Approximate values from a learned model for possibly hypothetical materials (not calculations)

Calculations on the Ca–Cu exchange defect in CaCu4Mg3O8 (space group #166) (charge: 0) with ML-r²SCAN+U yield an antisite pair formation energy (nearby sites) of 1.22 eV.